# Values estimated by a neural network for known or invented materials

Within ML-r²SCAN, Mg2Sc4Be2Te5Se5 (R-3) (at 300 K) is found to have an isochoric heat capacity of 1.52 MJ/(m³ K).

Sr2HgN2 (I4/mmm) (at 300 K) was studied in ML-r²SCAN, where its isochoric heat capacity equals 1.76 MJ/(m³ K).

Within ML-r²SCAN, CsCd2(BO3)F2 (R32) (at 300 K) is found to have an isochoric heat capacity of 1.91 MJ/(m³ K).

Rb4Sr3Al6Sn4S12O6 (P2_12_12_1) (at 300 K) was studied in ML-r2SCAN+rVV10, where its isochoric heat capacity equals 1.52 MJ/(m³ K).

K3AsS3 (potassium thioarsenite) (P2_13) (at 300 K) was studied in ML-r²SCAN, where its isochoric heat capacity equals 1.34 MJ/(m³ K).

Within ML-r²SCAN, Na2TmWO4(PO4) (Ibca) (at 300 K) is found to have an isochoric heat capacity of 2.15 MJ/(m³ K).

KFrTmF5 (P21/c) (at 300 K) was studied in ML-r²SCAN, where its isochoric heat capacity equals 2.07 MJ/(m³ K).

Within ML-r2SCAN+U, Sr6Cu5O13 (C2/m) (at 300 K) is found to have an isochoric heat capacity of 2.61 MJ/(m³ K).

CaHf4Se6S5 (P3m1) (at 300 K) was studied in ML-r2SCAN+rVV10, where its isochoric heat capacity equals 1.60 MJ/(m³ K).

Hg3SmInS6 (R-3c) (at 300 K) was studied in ML-r2SCAN+rVV10, where its isochoric heat capacity equals 1.58 MJ/(m³ K).

Within ML-r2SCAN+U, Ba9CaMg2C12O36 (Pmm2) (at 300 K) is found to have an isochoric heat capacity of 1.99 MJ/(m³ K).

InGa2As3 (Cc) (at 300 K) was studied in ML-r2SCAN+rVV10, where its isochoric heat capacity equals 1.60 MJ/(m³ K).

Within ML-r²SCAN, antifluorite disodium telluride (at 300 K) is found to have an isochoric heat capacity of 1.27 MJ/(m³ K).

Within ML-r2SCAN+rVV10, GaAgSn2Se2S4 (Cc) (at 300 K) is found to have an isochoric heat capacity of 1.49 MJ/(m³ K).

BaSc4HgS8 (Pnma) (at 300 K) was studied in ML-r²SCAN, where its isochoric heat capacity equals 1.69 MJ/(m³ K).

Within ML-r2SCAN+U, Sr2FeOsSe6 (P2_1/c) (at 300 K) is found to have an isochoric heat capacity of 1.69 MJ/(m³ K).

Within ML-r2SCAN+rVV10, KErZnTe3 (Amm2) (at 300 K) is found to have an isochoric heat capacity of 1.24 MJ/(m³ K).

Within ML-r2SCAN+rVV10, Cs3RbSiTe11Se4 (P-4) (at 300 K) is found to have an isochoric heat capacity of 1.04 MJ/(m³ K).

Within ML-r2SCAN+rVV10, CaAlAsSe (R3m) (at 300 K) is found to have an isochoric heat capacity of 1.50 MJ/(m³ K).

PdSi4Se8 (P-4) (at 300 K) was studied in ML-r2SCAN+rVV10, where its isochoric heat capacity equals 1.45 MJ/(m³ K).

CaMgSi3C4 (Pmma) (at 300 K) was studied in ML-r²SCAN, where its isochoric heat capacity equals 2.23 MJ/(m³ K).

Li4Ca3Ti2N6 (C2/m) (at 300 K) was studied in ML-r²SCAN, where its isochoric heat capacity equals 2.52 MJ/(m³ K).

Within ML-r²SCAN, Sr2BiAlSe5 (Cmc2_1) (at 300 K) is found to have an isochoric heat capacity of 1.43 MJ/(m³ K).

Hf4Mn2Co2S13 (P-1) (at 300 K) was studied in ML-r2SCAN+rVV10, where its isochoric heat capacity equals 1.93 MJ/(m³ K).